ReNi in Pccn; ML-r2SCAN meta-GGA; elastic shear modulus: 114 GPa